# Properties predicted by machine learning for known or invented materials (not simulated directly)

[ML-r2SCAN+rVV10] C2H9GeNO (space group Pnma, orthorhombic): estimated least direct gap = 4.1 eV
[ML-r2SCAN+rVV10] CsKNaSb (space group C2): estimated least direct gap = 1.1 eV
[ML-DFT-HSE06] Tc2ThO6 (space group Pnma, orthorhombic): estimated least direct gap = 2.7 eV
[ML-r2SCAN+U] WNiRe2SrO12 (space group P-6m2, hexagonal): estimated least direct gap = 3.5 eV